Machine-learning estimates for possibly hypothetical materials (not calculations)

formula  space group  functional  reflection dip wavelength λ_dip [nm]
Ca2Cu2Ge3La2Sn3  Amm2  ML-r2SCAN  501
AsGe2Pt3W2  P4/nmm  ML-r2SCAN  529
AsAu5Ca18Pd10Sb2  Imm2  ML-r2SCAN  449
LaMgCu4In2  R-3m  ML-r2SCAN  476